README: all listed values are machine-learned estimates of what the stated method would give and should not be cited as calculations or measurements. Some random noise has been added.

Note on Nb(110) bonded to TiAl-terminated Ti3AlC(111) with S at 7.2 atoms per nm² in between (remark: this method has passed no lab check, and failed one on pairs that react): relaxed separation energy per unit area with estimated r2SCAN+rVV10 is 2.7 J/m².
The estimated r²SCAN value of the relaxed separation work (lower of the values for leaving the impurity on the film or on the substrate) for In(101) bonded to MoSi-terminated Mo3Si(001) with H impurities at 6.7e14 cm⁻² in between (remark: not checked against measurements) is 1.0 J/m².
Turning to an extra F atom between lattice sites at the plane of contact between Al and Ge(111) (remark: an idealized interface), the estimated r²SCAN interfacial segregation energy (energy at the preferred interface site, taking the semiconductor interior as zero) amounts to -1.5 eV.
For the binding energy (neutral defects, positive = bound) of a Sb substitutional on As adjacent to a Ga vacancy in GaAs, estimated HSE yields 1.0 eV.
Evaluating the pairing energy for neutral defects (energy cost of separating the pair) for the In-Ni pair (In_Ge–Ni_i) in zinc-blende SiGe (F-43m, alloy with ordered site occupancy) with estimated HSE gives 0.9 eV.
In this work, the segregation energy per dopant atom for an extra N atom between lattice sites at the buried interface of NiGe-covered Si(110) (remark: an idealized interface) at the estimated r²SCAN level is about -1.84 eV.
Estimated energy of segregation (dopant at the optimal interface site minus dopant in the semiconductor) for a single Fe interstitial in the interfacial region of LaSi2/Ge(100) (remark: an idealized interface) (estimated r²SCAN): -2.49 eV.
The estimated r²SCAN prediction for the work of separation of an overlayer of Pt(001) on BiOCl(001) with F at a coverage of 0.20 ML at the buried interface (remark: not checked against measurements) is about 0.27 J/m².
In the case of substitutional S on the Ge site placed at the Sc (hcp)-on-Ge(110) interface (remark: an idealized interface), the segregation energy per atom (most stable interface position minus a position inside the semiconductor) from estimated r²SCAN is -3.54 eV.
With estimated r²SCAN, the segregation energy (energy change on moving the dopant from inside the semiconductor to its most stable interface site) for interstitial Zr at the plane of contact between VGe2 and Si(100) (remark: an idealized interface) is -2.0 eV.
Next is Co incorporated on the Cd sublattice neighboring Se incorporated on the Te sublattice in cubic cadmium telluride, where estimated HSE puts the binding energy (energy released on pairing) for neutral defects at about 0.19 eV.
Checked the estimated HSE interstitial-to-cluster binding energy for C at an interstitial site trapped by a cluster of one N substituted next to a vacancy in diamond-cubic Ge (Fd-3m) (remark: all defects neutral) and got 4.0 eV.
